Machine-learning estimates (not calculations).

We ran ML-r²SCAN+rVV10 on Ga4FeMo2 (space group R-3m) and found that its predicted band gap is 0.00 eV.